Predictions of a model fitted to DFT for possibly hypothetical materials:

Within ML-r2SCAN+rVV10, Mn2VS4 in No. 8 is found to have a spin polarization P of the electric current of 91 %.

Within ML-r2SCAN, Ti5Ru6Zn in No. 71 is found to have a spin polarization P of the electric current of -6 %.

Within ML-r2SCAN+rVV10, Ti2Mn2Tl2Te8Se in No. 225 is found to have a spin polarization P of the electric current of 48 %.

Cu5MoO4 in No. 147 was studied in ML-r2SCAN, where its spin polarization P of the electric current equals -2 %.

Mn6Ru5Ge in No. 65 was studied in ML-r2SCAN, where its spin polarization P of the electric current equals 23 %.

AlV3Fe7Ge2 in No. 227 was studied in ML-r2SCAN, where its spin polarization P of the electric current equals 16 %.

Mg3Zr10Ti7Fe4 in R-3m was studied in ML-r2SCAN, where its spin polarization P of the electric current equals 8 %.

AgIr2Zn in No. 123 was studied in ML-r2SCAN, where its spin polarization P of the electric current equals 15 %.

Within ML-r2SCAN, Ga5Cu5Ni8 in No. 139 is found to have a spin polarization P of the electric current of 24 %.

Within ML-r2SCAN+rVV10, NiAuSe4 in No. 10 is found to have a spin polarization P of the electric current of 81 %.

Within ML-r2SCAN, FeCo6Ag in No. 123 is found to have a spin polarization P of the electric current of 70 %.

Ru4PtGa5 in No. 123 was studied in ML-r2SCAN, where its spin polarization P of the electric current equals -2 %.

Within ML-r2SCAN, Gd3Ni7Ru2 in No. 166 is found to have a spin polarization P of the electric current of -10 %.

Within ML-r2SCAN+rVV10, TlCuZrTe3 in No. 63 is found to have a spin polarization P of the electric current of 18 %.

Within ML-r2SCAN, NbIr2Zn5 in No. 139 is found to have a spin polarization P of the electric current of 6 %.

HfMnAuGe2 in No. 119 was studied in ML-r2SCAN, where its spin polarization P of the electric current equals 11 %.

FeCoNi12Rh2 in I-43m was studied in ML-r2SCAN, where its spin polarization P of the electric current equals 62 %.

Within ML-r2SCAN, NiPd13 in No. 12 is found to have a spin polarization P of the electric current of 18 %.

Within ML-r2SCAN, TiNbMnRu in P4mm is found to have a spin polarization P of the electric current of -8 %.

Within ML-r2SCAN, Co2MnGa in No. 225 is found to have a spin polarization P of the electric current of 29 %.

MnCoRh6 in P4/mmm was studied in ML-r2SCAN, where its spin polarization P of the electric current equals 0 %.

Within ML-r2SCAN, V2Co9Ge in No. 123 is found to have a spin polarization P of the electric current of -25 %.

Y6NbZnFe2 in Fm-3m was studied in ML-r2SCAN, where its spin polarization P of the electric current equals -1 %.

ErCu6O8Cl in No. 225 was studied in ML-r2SCAN+U (remark: 4f moments left out), where its spin polarization P of the electric current equals 99 %.